Output of a DFT surrogate for materials that may not exist (not first-principles results)

[ML-r2SCAN+rVV10 on a learned potential's paths] triclinic K₂RaCo₄Te₄Se (space group P1̄, triclinic), migration of the Ra interstitial, ion charge: 2, path: the easiest: activation barrier for hopping = 0.62 eV
[ML-r2SCAN on a learned potential's paths] Y8Pb5As (space group I-4), Y migration by the interstitial mechanism, path: the easiest: activation barrier for hopping = 0.92 eV
[ML-HSE06 on a learned potential's paths] cubic ordered Ga₀.₈₇₅Al₀.₁₂₅P (space group F4̄3m, cubic), migration of the Al interstitial, ion charge: 3, path: the easiest: activation barrier for hopping = 1.30 eV
[ML-r2SCAN on a learned potential's paths] hexagonal Ti₃Ge (space group P6₃/mmc, hexagonal), Ti vacancy hopping, path: the easiest: activation barrier for hopping = 0.84 eV
[ML-r2SCAN+rVV10 on a learned potential's paths] tetragonal Ni₂Te (space group P4/nmm, tetragonal), Te vacancy hopping, path: the easiest: activation barrier for hopping = 1.37 eV
[ML-r2SCAN on a learned potential's paths] orthorhombic magnesium metastannate (space group Pnma, orthorhombic), Mg vacancy hopping, ion charge: 2, path: the easiest: activation barrier for hopping = 2.50 eV
[ML-r2SCAN+rVV10 on a learned potential's paths] monoclinic Cs₂SrSc₂B₄Se₁₁ (space group C2, monoclinic), Sc vacancy hopping, ion charge: 2, path: the easiest: activation barrier for hopping = 1.25 eV
[ML-r2SCAN+rVV10 on a learned potential's paths] monoclinic AgZnGaO₃ (space group Cm, monoclinic), Ag vacancy hopping, ion charge: 1, path: the easiest: activation barrier for hopping = 0.40 eV
[ML-r2SCAN on a learned potential's paths] rhombohedral CrNi₂Ge₄N (space group R3̄m, rhombohedral), Ni vacancy hopping, path: the easiest: activation barrier for hopping = 1.44 eV
[ML-r2SCAN on a learned potential's paths] Mn6Cr3Mo3Pd8Rh12 (space group R3m), Cr migration by the vacancy mechanism, path: the easiest: activation barrier for hopping = 1.86 eV
[ML-r2SCAN on a learned potential's paths] columbite magnesium niobate, O vacancy hopping, ion charge: -2, path: the easiest: activation barrier for hopping = 1.00 eV
[ML-r2SCAN+rVV10 on a learned potential's paths] Al5Te6 (space group C2/m), Te migration by the vacancy mechanism, path: the easiest: activation barrier for hopping = 1.34 eV
[ML-r2SCAN on a learned potential's paths] tetragonal Ru₂NbMg₄ (space group I4/mmm, tetragonal), migration of the Mg interstitial, path: the easiest: activation barrier for hopping = 0.34 eV
[ML-r2SCAN on a learned potential's paths] tetragonal LaCu₆Si₂ (space group P4/mmm, tetragonal), migration of the La interstitial, path: the easiest: activation barrier for hopping = 1.12 eV
[ML-r2SCAN on a learned potential's paths] orthorhombic scandium(III) telluride (space group Fddd, orthorhombic), migration of the Sc interstitial, ion charge: 3, path: the easiest: activation barrier for hopping = 1.87 eV
[ML-r2SCAN+rVV10 on a learned potential's paths] orthorhombic K₂RuOCI₅ (space group Pnma, orthorhombic), K vacancy hopping, ion charge: 1, path: the easiest: activation barrier for hopping = 0.55 eV
[ML-r2SCAN on a learned potential's paths] orthorhombic TaBP (space group Pnma, orthorhombic), B vacancy hopping, path: the easiest: activation barrier for hopping = 1.79 eV
[ML-r2SCAN+rVV10 on a learned potential's paths] monoclinic Zr₂TaS₆ (space group C2/m, monoclinic), S vacancy hopping, path: the easiest: activation barrier for hopping = 1.22 eV
[ML-HSE06 on a learned potential's paths] La2Te2O9 (space group P-1), La migration by the vacancy mechanism, charge: 3, path: the easiest: activation barrier for hopping = 2.37 eV
[ML-r2SCAN on a learned potential's paths] WCrRh6 (space group P-6m2), W migration by the vacancy mechanism, path: the easiest: activation barrier for hopping = 2.75 eV
[ML-r2SCAN+rVV10 on a learned potential's paths] hexagonal BaY₃Se₄ (space group P6₃/mmc, hexagonal), migration of the Ba interstitial, path: the easiest: activation barrier for hopping = 0.56 eV
[ML-HSE06 on a learned potential's paths] Cu3Ta2O8 (space group P-1), Cu migration by the vacancy mechanism, charge: 2, path: the easiest: activation barrier for hopping = 1.09 eV
[ML-r2SCAN on a learned potential's paths] hexagonal LaCo₂Al₉ (space group P6/mmm, hexagonal), migration of the Al interstitial, path: the easiest: activation barrier for hopping = 0.64 eV
[ML-r2SCAN+rVV10 on a learned potential's paths] Eu4OF6 (space group P63mc), F migration by the vacancy mechanism, charge: -1, path: the easiest: activation barrier for hopping = 0.79 eV